According to ML-r²SCAN, Y3CrFeB3C3 [Cmcm] has an elastic constant (C13) of 88 GPa.
According to ML-r²SCAN, Nd3WO6(GdO3) [P63] has an elastic constant (C13) of 94 GPa.
At the ML-r²SCAN level, intermetallic SrSc4Ir4 [I4/m] shows an elastic constant (C13) of 83 GPa.
According to ML-r²SCAN+rVV10, Bi2Te2S [Pnma] has an elastic constant (C13) of 19 GPa.
According to ML-r²SCAN, Al3GaRhN5 [Pm] has an elastic constant (C13) of 122 GPa.
According to ML-r²SCAN, ordered NaGe0.5Si1.5O5 [P2_1] has an elastic constant (C13) of 27 GPa.
According to ML-r²SCAN, HfPt2Pd4As4 (hafnium platinum palladium arsenide) [P-31m] has an elastic constant (C13) of 124 GPa.
According to ML-r²SCAN, Yb4Dy2Cu2NiRh9 [Pm] has an elastic constant (C13) of 103 GPa.